Estimated by a model fitted to DFT

| Formula | Method | Remark | Separation work [J m⁻²] |
|---|---|---|---|
| LuS(100) (Fm-3m) on top of ScNiSb(100) (F-43m) | estimated r2SCAN+rVV10 | this method failed a lab check: work of separation | 1.46 |
| Pm-3m NbRh3(100) on P63/mmc BN(0001) | estimated r2SCAN+rVV10 | this method failed a lab check: work of separation | 0.84 |
| CoSi(100) (P2_13) on top of Nb3Te(110) (Pm-3n) | estimated r2SCAN+rVV10 | - | 4.64 |
| CoGa(110) (Pm-3m) on top of Rb2PtCl6(110) (Fm-3m) | estimated r2SCAN+rVV10 | this method failed a lab check: work of separation | 0.52 |
| Pnma TiSi(110) on F-43m YNiSb(110) | estimated r2SCAN+rVV10 | this method failed a lab check: work of separation | 2.13 |
| IrGe(011) (Pnma) on top of Pd(110) (Fm-3m) | estimated r2SCAN+rVV10 | - | 3.21 |
| Sc5Si3(0001) (P6_3/mcm) on top of Ta2AlC(0001) (P6_3/mmc) | estimated r2SCAN+rVV10 | - | 4.04 |
| Mg(10-11) (P6_3/mmc) on top of BaBr2(001) (Pnma) | estimated r2SCAN+rVV10 | this method failed a lab check: work of separation | 0.32 |
| Rh(100) (Fm-3m) on top of BaMg2P2(0001) (P-3m1) | estimated r2SCAN+rVV10 | this method failed a lab check: work of separation | 2.81 |
| BN(110) (F-43m) on top of HgCdO2(100) (C2/m) | estimated r2SCAN+rVV10 | - | 1.46 |
| Mo(111) (Im-3m) on top of FeSi(110) (P2_13) | estimated r2SCAN+rVV10 | this method failed a lab check: work of separation | 4.42 |
| W(100) (Im-3m) on top of Ir4Si5(100) (P2_1/m) | estimated r2SCAN+rVV10 | - | 4.76 |